Surrogate-model predictions for known or invented materials (not simulated directly)

## Zn$_x$Cd$_{1-x}$Se (x = 0.4375)/Cd$_x$Mg$_{1-x}$S (x = 0.625) grown on InP(110)
ML-HSE06+SOC results
remark: this method failed a lab check
E$_v$(Zn$_{0.4375}$Cd$_{0.5625}$Se) - E$_v$(Cd$_{0.625}$Mg$_{0.375}$S): 0.8 eV

## Al$_x$Ga$_{1-x}$N (x = 0.125)/In$_{0.1875}$Al$_{0.5625}$Ga$_{0.25}$N grown on GaN(0001)
ML-HSE06+SOC results
remark: this method failed a lab check
E$_v$(Al$_{0.125}$Ga$_{0.875}$N) - E$_v$(In$_{0.1875}$Al$_{0.5625}$Ga$_{0.25}$N): 0.1 eV

## In0.875Ga0.125As/AlAs0.0625Sb0.9375 on InP0.75Sb0.25(110)
ML-HSE06+SOC results
remark: this method failed a lab check
E$_v$(In$_{0.875}$Ga$_{0.125}$As) - E$_v$(AlAs$_{0.0625}$Sb$_{0.9375}$): -0.3 eV

## In$_{0.5}$Ga$_{0.5}$As$_{0.875}$P$_{0.125}$/In$_{0.25}$Al$_{0.625}$Ga$_{0.125}$As grown on AlAs(001)
ML-HSE06+SOC results
remark: this method failed a lab check
E$_v$(In$_{0.5}$Ga$_{0.5}$As$_{0.875}$P$_{0.125}$) - E$_v$(In$_{0.25}$Al$_{0.625}$Ga$_{0.125}$As): 0.4 eV